Ti2NbAl2InAu4 in P4mm
functional: ML-DFT (r2SCAN)
shear modulus G: 44.5 GPa

Ca2MnHfO6 in P21/c, neutral oxygen vacancy, under oxygen-rich conditions
functional: ML-DFT (r2SCAN)
defect formation energy: 4.15 eV

Ge(001) covered by FeGe
functional: ML-r2SCAN with HSE06 band edges
remark: this method failed a lab check
n-type SBH: 0.57 eV

Al18.9Hf7.9B7.9Si3O62.2 glass
functional: ML-r2SCAN+rVV10
remark: a learned potential made the glass
mass per unit volume: 4.51 g/cc

Ge(110) covered by WN
functional: ML-r2SCAN with HSE06 band edges
remark: this method failed a lab check
n-type SBH: 0.42 eV

Sr3Pb2Be4Ti4O17 in C2
functional: ML-DFT (r2SCAN)
E_f: -2.96 eV atom⁻¹

Mo7Mn (01-12) surface in R-3m
functional: ML-DFT (r2SCAN)
r²SCAN adsorption energy of C: 0.86 eV

Cs2LiAlAs2 in Cmce, (111) surface
functional: ML-DFT (r2SCAN)
surface energy per unit area: 0.28 J/m^2

CdSiS3 in Pbca
functional: ML-DFT (r2SCAN)
ε(0): 8.8

B16Hf12.6Lu6.5Zn3O61.9 glass
functional: ML-r2SCAN+rVV10
remark: a learned potential made the glass
Young's modulus E: 99 GPa

PtGe64 (02-21) surface in R-3m
functional: ML-DFT (r2SCAN)
work function Φ: 4.74 eV

Si(001) covered by Ta2Ni, with Ge segregation
functional: ML-r2SCAN with HSE06 band edges
remark: this method failed a lab check
n-type SBH: 0.48 eV

amorphous Zn9Nb31S60
functional: ML-r2SCAN+rVV10
remark: a learned potential made the glass
Young's modulus E: 62 GPa

PdPtS4 in C2/m
functional: ML-hybrid DFT (HSE06)
predicted electronic band gap: 1.00 eV

Zn5SeS4 in R3m
functional: ML-hybrid DFT (HSE06)
predicted electronic band gap: 2.75 eV

Cmce CoGe2(110) on I4/mmm Ba3In2O6(001)
functional: ML-r2SCAN+rVV10 with HSE06 band edges
remark: this method failed a lab check
n-type SBH: -0.20 eV

Al–Si–B–O–N glass (16.8 at.% Al, 16 at.% Si, 6.2 at.% B, 50 at.% O and 11 at.% N)
functional: ML-r2SCAN+rVV10
remark: a learned potential made the glass
ΔE_f: -2.60 eV atom⁻¹

N-terminated diamond(111) covered by Cr3Si
functional: ML-r2SCAN with HSE06 band edges
remark: this method failed a lab check
n-type SBH: 2.26 eV

amorphous Lu0.5Sr0.5O0.91N0.23 on GaN
functional: ML-r2SCAN with hybrid band edges
remark: a learned potential made the glass; this method failed a lab check
electron injection barrier: 0.85 eV

Pbam PbZrO3(001) on I4mm BaSrTi2O6(110) [perovskite (100)]
functional: ML-r2SCAN+rVV10
remark: this method failed a lab check
interfacial work of separation: 2.64 J/m^2

Li2BeSiSe4 in I-4
functional: ML-DFT (r2SCAN)
predicted electronic band gap: 3.07 eV

amorphous Si42Hf33Ti25 oxide
functional: ML-r2SCAN+rVV10
remark: a learned potential made the glass
Young's modulus E: 92 GPa

K2LiInAs2 in Cmce, K vacancy, in the growth that favours it most
functional: ML-r2SCAN+rVV10 with HSE06 band edges
remark: further charges may be stable
formation energy with the Fermi level at midgap: 0.33 eV

amorphous Ga82Ta18 oxide
functional: ML-DFT (r2SCAN)
remark: a learned potential made the glass
formation energy E_f: -2.41 eV atom⁻¹